| Crystal | Space group | Case | Functional | Remark | Result |
|---|---|---|---|---|---|
| InAsSe3 | P63mc | C on As's site, in the growth that favours it most | ML-r2SCAN+rVV10 with HSE06 band edges | further charges may be stable | E_form (E_F at midgap) 2.59 eV |
| Nb5VO15 | P2_12_12_1, no. 19 | Co at the vanadium position, in the growth regime where the defect forms most readily | ML-r2SCAN with HSE06 band edges | further charges may be stable | E_form (E_F at midgap) 2.15 eV |
| indium phosphide | P6_3mc, no. 186 | Y at the In position, in the growth regime where the defect forms most readily | ML-r2SCAN+rVV10 with HSE06 band edges | further charges may be stable | E_form (E_F at midgap) 1.61 eV |
| Ba(BF4)2 | C2/m | Tm on Ba's site, in the growth that favours it most | ML-r2SCAN with HSE06 band edges | further charges may be stable | E_form (E_F at midgap) -0.02 eV |
| BaIn2O4 | P2_1/c, no. 14 | La at the Ba position, in the growth regime where the defect forms most readily | ML-r2SCAN with HSE06 band edges | further charges may be stable | E_form (E_F at midgap) -1.22 eV |
| Cu2PbGeSe4 | Pmn21 | Se vacancy, in the growth that favours it most | ML-r2SCAN with HSE06 band edges | further charges may be stable | E_form (E_F at midgap) 1.25 eV |
| BaZnSbF | P4/nmm, no. 129 | Sb-on-F antisite, in the growth regime where the defect forms most readily | ML-r2SCAN with HSE06 band edges | further charges may be stable | E_form (E_F at midgap) 3.33 eV |
| MgZnSiO4 | P4122 | interstitial Si, in the growth that favours it most | ML-r2SCAN with HSE06 band edges | further charges may be stable | E_form (E_F at midgap) 5.22 eV |
| SrCaMgP2 | Cmc2_1, no. 36 | H in an interstitial position | an ML model of the study of a defect (r2SCAN+rVV10, against HSE06's band edges, with one trapped carrier's self-interaction removed) | further charges may be stable | energy of formation of the defect with the Fermi energy at the gap centre, in the growth limit that favours it 1.12 eV |
| CsTmS2 | R-3m, no. 166 | Cl at the S position, in the growth regime where the defect forms most readily | ML-r2SCAN+rVV10 with HSE06 band edges | further charges may be stable | E_form (E_F at midgap) -0.45 eV |
| Ag2Al2Te3O | C2 | Ag vacancy, in the growth that favours it most | ML-r2SCAN with HSE06 band edges | further charges may be stable | E_form (E_F at midgap) 0.05 eV |
| SnS2 | P-3m1 | interstitial Na | an ML model of the study of a defect (r2SCAN+rVV10, against HSE06's band edges) | further charges may be stable | energy of formation of the defect with the Fermi energy at the gap centre, in the growth limit that favours it -0.23 eV |
| cadmium orthoborate | Pnnm, no. 58 | H in an interstitial position | an ML model of the study of a defect (r2SCAN, against HSE06's band edges) | further charges may be stable | energy of formation of the defect with the Fermi energy at the gap centre, in the growth limit that favours it 0.39 eV |
| Ca3C3Se | P3m1, no. 156 | La at the Ca position, in the growth regime where the defect forms most readily | ML-r2SCAN with HSE06 band edges | further charges may be stable | E_form (E_F at midgap) -0.09 eV |
| ordered Mg0.2Cd0.8Te | R3m, no. 160 | Li at the Mg position, in the growth regime where the defect forms most readily | ML-r2SCAN+rVV10 with HSE06 band edges | further charges may be stable | E_form (E_F at midgap) 0.13 eV |
| PbLu2S4 | Pnma | S vacancy, in the growth that favours it most | ML-r2SCAN+rVV10 with HSE06 band edges | further charges may be stable | E_form (E_F at midgap) 1.79 eV |